Machine-learning estimates, not calculations

{"formula": "NiGe(101) [Pnma]/Zn₂V₂O₇(110) [C2/m] interface", "xc": "surrogate r2SCAN+rVV10", "remark": "this method failed a lab check: work of separation", "separation work [J m-2]": 1.23}
{"formula": "Cd(101̄0) [P6₃/mmc]/Fe₃Al₂Si₄(021) [Cmcm] interface", "xc": "surrogate r2SCAN+rVV10", "separation work [J m-2]": 1.66}
{"formula": "Li(110) [Im3̄m]/Pt₂Te₃(0001) [R3̄m] interface", "xc": "surrogate r2SCAN+rVV10", "separation work [J m-2]": 1.5}
{"formula": "PdCoO₂(0001) [R3̄m]/Ba₃V₂O₈(0001) [R3̄m] interface", "xc": "surrogate r2SCAN+rVV10", "remark": "this method failed a lab check: work of separation", "separation work [J m-2]": 1.31}
{"formula": "P63/mmc Zr(0001) on Pmmn Cu3Sn(100)", "xc": "surrogate r2SCAN+rVV10", "separation work [J m-2]": 3.26}
{"formula": "CsF(110) [Fm3̄m]/AlWO₄(201̄) [C2/m] interface", "xc": "surrogate r2SCAN+rVV10", "separation work [J m-2]": 0.42}
{"formula": "FeNi₃(111) [Pm3̄m]/Y₅Ge₃(0001) [P6₃/mcm] interface", "xc": "surrogate r2SCAN+rVV10", "separation work [J m-2]": 2.89}
{"formula": "Ti₃InN(111) [Pm3̄m]/V₃Ge(111) [Pm3̄n] interface", "xc": "surrogate r2SCAN+rVV10", "separation work [J m-2]": 3.84}
{"formula": "Ta₅B₆(010) [Cmmm]/Ti₅Te₄(110) [I4/m] interface", "xc": "surrogate r2SCAN+rVV10", "separation work [J m-2]": 1.93}
{"formula": "Pd(001) on a MnP-type NiGe(011) substrate", "xc": "surrogate r2SCAN+rVV10", "remark": "this method has passed no lab check, and failed one on pairs that react", "ideal work of separation (W_sep) [J m-2]": 3.49}
{"formula": "Mo₃Si(110) [Pm3̄n]/YAg(110) [Pm3̄m] interface", "xc": "surrogate r2SCAN+rVV10", "separation work [J m-2]": 3.19}
{"formula": "TbZn(111) [Pm3̄m]/Pt(111) [Fm3̄m] interface", "xc": "surrogate r2SCAN+rVV10", "separation work [J m-2]": 4.6}
{"formula": "CaTi₂O₄(010) [Cmcm]/ZnCl₂(110) [Pna2₁] interface", "xc": "surrogate r2SCAN+rVV10", "remark": "this method failed a lab check: work of separation", "separation work [J m-2]": 1.39}
{"formula": "LaRh₂(110) [Fd3̄m]/Ni₃N(101̄1) [P6₃22] interface", "xc": "surrogate r2SCAN+rVV10", "separation work [J m-2]": 3.55}
{"formula": "I4/mmm In(001) on R-3m RbSmO2(10-14)", "xc": "surrogate r2SCAN+rVV10", "remark": "this method failed a lab check: work of separation", "separation work [J m-2]": 0.57}
{"formula": "P6/mmm TiB2(10-11) on I4/mmm NbPd3(001)", "xc": "surrogate r2SCAN+rVV10", "separation work [J m-2]": 4.64}